A fitted model's guesses for real and hypothetical materials (not first-principles results).

compound  space group  case  method  remark  result
glassy Si0.42Ca0.32Al0.26O1.033N0.344  -  -  ML-r²SCAN+rVV10  a learned potential made the glass  E_form -2.7 eV per atom
Cr2TcSi6  C222  (111) surface plane  ML-r2SCAN  -  surface energy per unit area 2.0 J/m²
KAsS2  R-3  -  ML-r²SCAN+rVV10  -  estimated energy gap 2.2 eV
Sr2Hf2As3P  C2  -  ML-r²SCANh  without LO-TO splitting  highest-frequency Γ mode without LO–TO splitting 324 cm⁻¹
glassy Ni20Al8Si72 (at.%)  -  -  ML-r2SCAN  a learned potential made the glass  density 4.2 g cm⁻³
monolayer GaTe on HfN(100)  -  -  ML-r²SCAN+rVV10 with HSE06 band edges  this method failed a lab check  Schottky barrier to the conduction band 0.4 eV
Cd2SnGeP4  I-4  -  ML-r2SCAN  -  Tr(κ_L)/3 of the isotopically pure material at room temperature (BTE, r2SCAN functional) 15 W/m·K
RbLi2(OH)3  P21/m  -  ML-HSE06  -  high-frequency dielectric constant 2.4